At the ML-r²SCAN+rVV10 level, Ti₂Al₄CdAuS₁₀ in P6₃/mmc, #194 shows a resistivity × MFP, worst axis of 600 ×10⁻¹⁶ Ω m². At the ML-r2SCAN level, CaYCuGa₇ in P4mm, #99 shows a resistivity × MFP, worst axis of 65 ×10⁻¹⁶ Ω m². According to ML-r2SCAN, CeTa4Be3NiO9 in P1 has a resistivity × MFP, worst axis of 364 ×10⁻¹⁶ Ω m². According to ML-r2SCAN, LaGa₃SN₃ in P6₃/mmc, #194 has a resistivity × MFP, worst axis of 217 ×10⁻¹⁶ Ω m². At the ML-r2SCAN level, Ag₄Sb₃Sn₂ in C2/m, #12 shows a resistivity × MFP, worst axis of 25.8 ×10⁻¹⁶ Ω m². According to ML-r2SCAN, Rh₅Zn₄Ti in P4/mmm, #123 has a resistivity × MFP, worst axis of 19.4 ×10⁻¹⁶ Ω m². At the ML-r2SCAN level, Ag₆GeF₁₂ in R-3, #148 shows a resistivity × MFP, worst axis of 217 ×10⁻¹⁶ Ω m². According to ML-r2SCAN, MnCrMoP5 in Pnma has a resistivity × MFP, worst axis of 103 ×10⁻¹⁶ Ω m².